Bi3O4I (P4/mmm) was studied in ML-r2SCAN shifted to the HSE06 gap, where its refractive index at 589 nm (along c) equals 2.6.
Within ML-r2SCAN+rVV10 shifted to the HSE06 gap, H2Se (Pbcm) is found to have a refractive index at 589 nm (along c) of 1.9.
Within ML-r2SCAN shifted to the HSE06 gap, W2BiLaO9 (Pnma) is found to have a refractive index at 589 nm (along c) of 2.2.
Ag2RaSiS4 (I-42m) was studied in ML-r2SCAN shifted to the HSE06 gap, where its refractive index at 589 nm (along c) equals 2.3.
Within ML-r2SCAN shifted to the HSE06 gap, NaReIrPbF12 (R-3) is found to have a refractive index at 589 nm (along c) of 1.7.
C7H7KO6S (P2) was studied in ML-r2SCAN shifted to the HSE06 gap, where its refractive index at 589 nm (along c) equals 1.7.
Within ML-r2SCAN shifted to the HSE06 gap, HgNiS2 (R-3m) is found to have a refractive index at 589 nm (along c) of 4.3.
CrTi3P6O24 (R3) was studied in ML-r2SCAN shifted to the HSE06 gap, where its refractive index at 589 nm (along c) equals 2.2.
Within ML-r2SCAN+rVV10 shifted to the HSE06 gap, Li2BaSnSe4 (I-42m) is found to have a refractive index at 589 nm (along c) of 2.5.
VTaLi6S8 (P-4m2) was studied in ML-r2SCAN shifted to the HSE06 gap, where its refractive index at 589 nm (along c) equals 2.2.
Li3Al8Cu3Ag2Te16 (C2/c) was studied in ML-r2SCAN+rVV10 shifted to the HSE06 gap, where its refractive index at 589 nm (along c) equals 3.0.
stillwellite-type LaGeBO5 (P3_121) was studied in ML-r2SCAN shifted to the HSE06 gap, where its refractive index at 589 nm (along c) equals 1.8.
Within ML-r2SCAN shifted to the HSE06 gap, NaTeF5 (C2/c) is found to have a refractive index at 589 nm (along c) of 1.6.
CdRbSbBr6 (C2) was studied in ML-r2SCAN+rVV10 shifted to the HSE06 gap, where its refractive index at 589 nm (along c) equals 2.1.
BaTmFe4O7 (P21) was studied in ML-r2SCAN+U shifted to the HSE06 gap, where its refractive index at 589 nm (along c) equals 2.2.
FeLuCaBaO5 (P-1) was studied in ML-r2SCAN+U shifted to the HSE06 gap, where its refractive index at 589 nm (along c) equals 2.0.
Within ML-r2SCAN+rVV10 shifted to the HSE06 gap, RbAsSeS2 (Immm) is found to have a refractive index at 589 nm (along c) of 2.6.
MnNiMg3O6 (R-3c) was studied in ML-r2SCAN+U shifted to the HSE06 gap, where its refractive index at 589 nm (along c) equals 2.1.
Within ML-r2SCAN+rVV10 shifted to the HSE06 gap, GaBa2SbS5 (Cmc2_1) is found to have a refractive index at 589 nm (along c) of 2.7.
Within ML-r2SCAN+U shifted to the HSE06 gap, RuCo2ZnF11 (I-4m2) is found to have a refractive index at 589 nm (along c) of 1.7.
Within ML-r2SCAN shifted to the HSE06 gap, Al7O3N5 (R3m) is found to have a refractive index at 589 nm (along c) of 1.9.
Within ML-r2SCAN+rVV10 shifted to the HSE06 gap, WMoTe2Se2 (Pmmn) is found to have a refractive index at 589 nm (along c) of 4.0.
InScPbBr6 (P312) was studied in ML-r2SCAN+U+rVV10 shifted to the HSE06 gap, where its refractive index at 589 nm (along c) equals 2.2.
BeRbSb (P-6m2) was studied in ML-r2SCAN shifted to the HSE06 gap, where its refractive index at 589 nm (along c) equals 2.7.
LuBaNaS3 (Cmcm) was studied in ML-r2SCAN shifted to the HSE06 gap, where its refractive index at 589 nm (along c) equals 2.3.
AgBa3Sb3 (P-1) was studied in ML-r2SCAN+rVV10 shifted to the HSE06 gap, where its refractive index at 589 nm (along c) equals 3.7.
MoSrBa2O6 (I4/m) was studied in ML-r2SCAN shifted to the HSE06 gap, where its refractive index at 589 nm (along c) equals 2.2.
ZnFeTeO4 (P63) was studied in ML-r2SCAN+U shifted to the HSE06 gap, where its refractive index at 589 nm (along c) equals 2.1.
Within ML-r2SCAN shifted to the HSE06 gap, K2GeO2 (I4/mmm) is found to have a refractive index at 589 nm (along c) of 1.8.
Within ML-r2SCAN+rVV10 shifted to the HSE06 gap, CsKSe (P4/nmm) is found to have a refractive index at 589 nm (along c) of 2.0.
H2S3F4 (P1) was studied in ML-r2SCAN shifted to the HSE06 gap, where its refractive index at 589 nm (along c) equals 1.7.
SrOsMoO6 (P312) was studied in ML-r2SCAN shifted to the HSE06 gap, where its refractive index at 589 nm (along c) equals 2.3.